Estimated by a model fitted to DFT

Compound & Space group & Case & Functional & Result \\
\hline
HfZrO4 & Pc & interstitial P atom, q = +1, ordered ferroelectric & ML-predicted r2SCAN & activation energy for migration 1.1 eV \\
Si & - & Sc_Si-V_Si pair [-1], diamond-cubic & estimated HSE06 & migration energy 2.17 eV \\
3C-SiC & - & Na_Si bound to a nearest-neighbour Si vacancy in the -1 charge state & ML-predicted r2SCAN & diffusion barrier 4.15 eV \\
SnO2 & - & vacancy-assisted Y on Sn sites (with V_Sn) with charge -5, rutile & ML-predicted r2SCAN & activation energy for migration 2.74 eV \\